Output of a DFT surrogate (not calculations)

We ran ML-DFT-r2SCAN on ZnTi₂NiCa₂Al₂ (#115) (remark: probably metallic, and in good metals electrons carry most of the heat) and found that its minimal lattice thermal conductivity (k_min) is 0.94 W/m·K.
When Pt3Au8 (Immm) is calculated with ML-DFT-r2SCAN, the reflectance (λ = 633 nm) is 62.7 %.
We ran ML-DFT-r2SCAN on Ca4Ag3F12 (Im-3) and found that its zero-point energy correction is 37.6 meV atom⁻¹.
When C₄H₉O₃ReS (#19) is calculated with ML-r2SCAN+U and HSE06, the maximum longitudinal piezoelectric voltage coefficient is 53 mV m/N.
When ZnGa₃GeP₅ (#20) is calculated with ML-DFT-r2SCAN, the predicted lowest direct bandgap is 1.59 eV.
We ran ML-r2SCAN+U on Sr3Fe2SiNi2TeO13 (P-1) and found that its C33 is 206 GPa.
When CaGe₃ (#139) is calculated with ML-DFT-r2SCAN, the universal elastic anisotropy index is 0.234.
We ran ML-DFT-r2SCAN on ZrSb2 (C2/m) (remark: probably metallic, and in good metals electrons carry most of the heat) and found that its minimal lattice thermal conductivity (k_min) is 0.630 W/m·K.
We ran ML-DFT-r2SCAN on Ba₂Mn₃Ga₅ (#115) and found that its visible light transmittance of a 10 nm film is 24.7 %.
We ran ML-DFT-r2SCAN on CaInFeS₄ (#63) (evaluated at temperature T = 300 K) and found that its frequency at 50% cumulative lattice thermal conductivity is 44.0 1/cm.
When KTa₁₃ (#226) is calculated with ML-DFT-r2SCAN, the universal elastic anisotropy index is 0.091.
We ran ML-DFT-r2SCAN on Mg₂Al₇ (#162) and found that its reflectance dip wavelength is 685 nm.